Estimates for ideal, clean interfaces

P4/mmm TiAl(001)/Pm-3m HoTl(110) interface / ML-estimated r²SCAN+rVV10 / work of separation 3.01 J/m2
Pm-3m ZrRu(100) on P63/mmc NbSe2(0001) / ML-estimated r²SCAN+rVV10 / work of separation 3.08 J/m2
R-3m KNdS2(10-14) on I-4 Cu2ZnGeTe4(001) / ML-estimated r²SCAN+rVV10 / work of separation 0.76 J/m2
film of Sr(001) on VB(101) (CrB type) / ML-estimated r²SCAN+rVV10 (remark: this method has passed no lab check, and failed one on pairs that react) / work of separation 1.95 J/m2
Fm-3m PtIn2(111)/F-43m ZnTe(111)A interface / ML-estimated r²SCAN+rVV10 (remark: this method failed a lab check: work of separation) / work of separation 0.83 J/m2
Fm-3m YH2(111) on Fd-3m LaRu2(111) / ML-estimated r²SCAN+rVV10 / work of separation 1.52 J/m2
Pm-3m ZrRu(100)/P4/mmm MnAl(001) interface / ML-estimated r²SCAN+rVV10 / work of separation 4.6 J/m2
Fm-3m NbN(100) on I-42d CuInS2(110) / ML-estimated r²SCAN+rVV10 (remark: this method failed a lab check: work of separation) / work of separation 1.16 J/m2
P-62m Pt2Ge(11-21) on R-3m Ba3V2O8(0001) / ML-estimated r²SCAN+rVV10 (remark: this method failed a lab check: work of separation) / work of separation 0.73 J/m2
P6_3/mmc V2AlC(0001)/Im-3m Ir3Ge7(110) interface / ML-estimated r²SCAN+rVV10 / work of separation 4.13 J/m2
P-3m1 Ag2F(10-10)/I-42m Cu2CdGeSe4(103) interface / ML-estimated r²SCAN+rVV10 (remark: this method failed a lab check: work of separation) / work of separation 0.79 J/m2
film of Fe(110) on Si-terminated CoSi(111) (FeSi type) / ML-estimated r²SCAN+rVV10 (remark: this method has passed no lab check, and failed one on pairs that react) / work of separation 3.66 J/m2
Fd-3m YPt2(111)/P4_2/nmc ZrO2(100) interface / ML-estimated r²SCAN+rVV10 (remark: this method failed a lab check: work of separation) / work of separation 2.1 J/m2
Pm-3n Nb3Pt(100)/P4_2/mcm AgTaF6(001) interface / ML-estimated r²SCAN+rVV10 (remark: this method failed a lab check: work of separation) / work of separation 1.89 J/m2
Pm-3m CoGa(110)/Fm-3m Pt(100) interface / ML-estimated r²SCAN+rVV10 / work of separation 4.28 J/m2
Fm-3m LaS(100)/Pm-3m SrHg(110) interface / ML-estimated r²SCAN+rVV10 / work of separation 0.82 J/m2
film of TiN(001) on WO3(001) (monoclinic tungsten trioxide type) / ML-estimated r²SCAN+rVV10 (remark: this method failed a lab check: a work of adhesion's change between two substrates) / work of separation 1.29 J/m2
P6/mmm BaAg5(0001)/Pm-3m LaPd3(100) interface / ML-estimated r²SCAN+rVV10 / work of separation 2.67 J/m2
P6_3/mmc YSF(0001)/F-43m BeTe(111)B interface / ML-estimated r²SCAN+rVV10 / work of separation 1.05 J/m2
Fm-3m Ir(110)/P-3m1 ZrS2(0001) interface / ML-estimated r²SCAN+rVV10 (remark: this method failed a lab check: work of separation) / work of separation 1.9 J/m2
Pna2_1 BeSiN2(100)/Cmc2_1 Al4CO4(010) interface / ML-estimated r²SCAN+rVV10 / work of separation 2.29 J/m2
film of Sr(001) on BaWO4(101) (scheelite type) / ML-estimated r²SCAN+rVV10 (remark: this method failed a lab check: a work of adhesion's change between two substrates) / work of separation 0.66 J/m2
Pm-3m MgPd(100)/I4/mcm CuAl2(101) interface / ML-estimated r²SCAN+rVV10 / work of separation 3.54 J/m2
P6_3/m Nb3Te4(10-10)/I-4 ZnAl2Se4(100) interface / ML-estimated r²SCAN+rVV10 (remark: this method failed a lab check: work of separation) / work of separation 0.75 J/m2